Machine-learning estimates, not calculations

beta-SiC, Au_C-N_C pair | ML-estimated HSE06 | binding energy (positive if they attract) (Au_C(0) + N_C(+1) → Au_C–N_C(+1)): 0.45 eV
ceria (CeO2) (Fm-3m), first-neighbour pair formed by P substituting for Ce and the Ti_Ce substitutional defect | surrogate HSE06 (remark: shallow levels aren't counted) | transition level for -1/-2 relative to the VBM: 3.24 eV
zinc-blende AlAs, Ta on Al's site next to interstitial Co | ML-estimated HSE06 | charge-conserving binding energy for Ta_Al(0) + Co_i(+1) → Ta_Al–Co_i(+1): 0.36 eV
low quartz (SiO2), arsenic on the oxygen site paired with magnesium on the silicon site | surrogate HSE06 (remark: shallow levels aren't counted) | +1/0 thermodynamic level (from VBM): 3.52 eV
wurtzite BeO (P63mc), complex of Ga replacing a Be atom and a Co_i interstitial | surrogate HSE06 | complex binding energy for total charge +4: -2.16 eV
ZnSe, Y_Zn–V_Zn pair [-1], zinc-blende | ML-r2SCAN | activation energy for migration: 1.58 eV
Mo, F_Mo–V_Mo pair, bcc | surrogate r2SCAN | rate-limiting migration barrier: 1.24 eV
monoclinic HfO2, W substituting for Hf adjacent to the Ag_Hf substitutional defect | ML-predicted HSE06 | binding energy (attraction positive) for Ag_Hf(-2) + W_Hf(+2) → Ag_Hf–W_Hf(0): 1.28 eV
beta-Si3N4, C on Si's site next to Sn on Si's site | surrogate HSE06 | pair binding energy (C_Si(-2) + Sn_Si(0) → C_Si–Sn_Si(-2)): 1.06 eV
HfZrO4 (Pc), Ca migration by the interstitial mechanism, ordered ferroelectric, charge +2 | surrogate HSE06 | activation energy for migration: 2.19 eV
bixbyite In2O3, extra Co atom between lattice sites in the first coordination shell of substitutional Si on the In site | ML-predicted HSE06 | binding energy for Si_In(+1) + Co_i(+1) → Si_In–Co_i(+2): 0.16 eV
silicon, nearest-neighbor pair of a manganese atom at an interstitial site and zinc at a silicon site | estimated HSE06 | association energy for Zn_Si(-2) + Mn_i(+1) → Zn_Si–Mn_i(-1): 1.5 eV
rutile GeO2, Ba on Ge's site next to Ca on Ge's site | ML-HSE06 (remark: shallow levels aren't counted) | -2/-3 ionization level above the VBM: 2.39 eV
cubic magnesia (MgO) (Fm-3m, #225), defect pair of a vanadium interstitial defect and a H interstitial defect | ML-predicted hybrid DFT (HSE06) | Eb for neutral pair from neutral constituents (> 0 is attractive): 2.84 eV
CuAu-I ordered InGaAs2 (P-4m2), Sc on the Ga site paired with Te in place of one As atom, an ordered alloy | ML-HSE06 | binding energy (positive if they attract) (Sc_Ga(0) + Te_As(+1) → Sc_Ga–Te_As(+1)): 0.07 eV
ZnTe, Fe(i)(0), zinc-blende | surrogate HSE06 | migration barrier: 0.41 eV